Estimates from a network trained on simulations for possibly hypothetical materials

formula & symmetry & method & remark & top optical phonon [cm⁻¹] \\
\hline
Mn2GaBTeO7 & F222 & ML-r²SCAN+U+rVV10 & without LO-TO splitting & 1123 \\
Ti₂ZrO & Cmmm, #65 & ML-r²SCAN & without LO-TO splitting & 539 \\